Estimates, from a fitted model

For each compound: ML-estimated highest phonon frequency [cm⁻¹]; ML-estimated Debye temperature Θ_D [K]; ML-estimated melting point [K]; ML-estimated formation enthalpy [eV atom⁻¹]; ML-estimated thermal conductivity [W/mK]
Cs2HfMn(CN)6: 2124 239 996 -0.39 1.57
Cd₂TeO₃: 597 240 1196 -1.16 1.88
ZrGeO3.6S0.4: 806 535 1715 -2.72 4.80
Ca₆PHRuO₁₁: 1415 462 1694 -2.83 2.34
EuAl3Sc4O12: 796 664 2192 -3.73 4.63
CaGeMgO₄: 800 525 1919 -2.81 3.68
Li2PtCl4: 397 207 705 -1.45 1.21
MnCs₂F₉: 662 148 446 -2.29 0.86